# Learned estimates of DFT results for known or invented materials (not first-principles results)

ML-r²SCAN run on PdGe/GaN (0001) metal-semiconductor junction finished: interface energy = 1.52 J m⁻²
ML-r2SCAN with HSE06's shift run on amorphous Ba73Ta27 oxide (remark: a learned potential made the glass; this method failed a lab check) finished: estimated Tauc optical gap = 4.68 eV
ML-r2SCAN+rVV10 run on Se9H9NNaO7PTe [P-1] finished: electron effective mass = 1.97 m₀
ML-rev-vdW-DF2 run on KSe₆Zr₅ [P6̄m2] finished: E_f = -1.43 eV atom⁻¹